Estimates for ideal, clean interfaces

crystal & method & remark & W$_{sep}$ [J m⁻²] \\
\hline
Ca(111)/Nb$_{2}$O$_{5}$(100) (B-type pentoxide structure) interface & estimated r2SCAN+rVV10 & this method failed a lab check: a work of adhesion's change between two substrates & 2.28 \\
TiAlN$_{2}$(001) [rock salt (100)] deposited on Ba$_{2}$TiO$_{4}$(001) & estimated r2SCAN+rVV10 & this method failed a lab check: work of separation & 1.28 \\
Po(100) deposited on CaF$_{2}$(110) & estimated r2SCAN+rVV10 & this method failed a lab check: work of separation & 0.25 \\
Bi$_{4}$Se$_{3}$(0001) deposited on Cr(100) & estimated r2SCAN+rVV10 & - & 2.19 \\
Im-3m Li(110) on I4/mmm Sr2TiO4(110) & estimated r2SCAN+rVV10 & this method failed a lab check: work of separation & 1.09 \\
Au(001)/TiO$_{2}$(101) (rutile structure) interface & estimated r2SCAN+rVV10 & this method failed a lab check: a work of adhesion's change between two substrates & 0.68 \\
Pm-3m ScRh3(100) on C2/c Y2SiO5(11-1) & estimated r2SCAN+rVV10 & this method failed a lab check: work of separation & 1.44 \\
CuS$_{2}$(100) deposited on MnAl(001) & estimated r2SCAN+rVV10 & - & 3.41 \\